{"compound": "IrGa₇Zn₈", "space_group": "Pm3̄m, #221", "method": "ML-DFT (r2SCAN)", "bulk modulus [GPa]": 90}